About these data: all values are estimated by a machine-learned model of the named method and are neither calculated nor measured. Some random noise has been added.

System: the Pt3Sn(111)-on-rutile-type MgF2(101) interface carrying 3.0 atoms/nm² of Mg (remark: this method failed a lab check: a work of adhesion's change between two substrates); functional: estimated r2SCAN+rVV10; relaxed interfacial work of separation: about 1.11 J/m².
[estimated r2SCAN+rVV10] The relaxed separation energy per unit area for the Cd(0001)/ReB2(10-10) (rhenium diboride structure) interface after the addition of B at a coverage of 0.85 ML (remark: this method has passed no lab check, and failed one on pairs that react) is about 1.8 J/m².
Turning to SiO2 with a single Cd atom replacing Si sitting right next to one H atom in an interstitial position, the estimated HSE06 defect-pair binding energy (all species neutral, positive for attraction) amounts to 6.5 eV.
Note on a single Y atom replacing Ge immediately neighbouring the Al_i defect in germanium: complex binding energy (sum of the two neutral formation energies minus that of the neutral pair) with estimated HSE06 is 3.6 eV.
